crystal & method & remark & valence band offset (film relative to the substrate) [eV] \\
\hline
Ba₂ZnN₂(001) on a Te(101̄0) substrate & ML-r2SCAN+rVV10 with HSE06 band edges & - & -0.12 \\
Mg₂Ge(110) on a cubic GeTe(100) substrate & ML-r2SCAN+rVV10 with HSE06 band edges & - & -0.15 \\
KI(100) on a CuInSe₂(101) substrate, fit 2 & ML-r2SCAN+rVV10 with HSE06 band edges & - & -1.24 \\
Si(100) on a CsH(100) substrate & ML-r2SCAN+rVV10 with HSE06 band edges & - & 0.83 \\
Ga₂AsP(100) [zincblende (110)] on a GeAsSe(001) substrate & ML-r2SCAN+rVV10 with HSE06 band edges & - & 0.94 \\
InGaN₂(010) [wurtzite (10-10)] on a SiS₂(100) substrate & ML-r2SCAN+rVV10 with HSE06 band edges & - & 1.61 \\
CaCd₂As₂(101̄1) on a RbTbS₂(101̄4) substrate, fit 2 & ML-r2SCAN+rVV10 with HSE06 band edges & 4f levels left out & 1.91 \\
hexagonal CdS(101̄0) on a monoclinic HfZrO₄(102̄) [ferroelectric hafnia (210)] substrate & ML-r2SCAN+rVV10 with HSE06 band edges & - & 1.54 \\
InGaP₂(100) [zincblende (110)] on a SrTe(100) substrate & ML-r2SCAN+rVV10 with HSE06 band edges & - & 0.08 \\
F-43m InP(110) on Fm-3m NaF(100) & ML-r2SCAN+rVV10 with HSE06 band edges & - & 4.50 \\
YScO₃(100) on a Na₂Te(111) substrate & ML-r2SCAN+rVV10 with HSE06 band edges & - & -1.86 \\
Pa-3 SrN2O6(100) on Fm-3m MgO(100) & ML-r2SCAN+rVV10 with HSE06 band edges & - & -2.92 \\